{"formula": "Co3 Cu1 Pd3 Ti1 Zr8", "sg": "C2/m", "xc": "ML-r²SCAN", "longitudinal sound velocity [km/s]": 4.9}
{"formula": "Rh4PdPt5", "sg": "P4/mmm", "xc": "ML-r²SCAN", "longitudinal sound velocity [km/s]": 4.8}
{"formula": "Au1 Ce1 Ge1", "sg": "P6_3/mmc", "xc": "ML-r²SCAN", "longitudinal sound velocity [km/s]": 3.8}
{"formula": "Co1 Ga1 Pd1 Rh1", "sg": "P4mm", "xc": "ML-r²SCAN", "longitudinal sound velocity [km/s]": 5.2}